{"formula": "orthorhombic Ca3Cu2Al2", "sg": "Pbcm", "xc": "ML-r2SCAN", "ε″ (interband, 1.5 eV)": 23.3}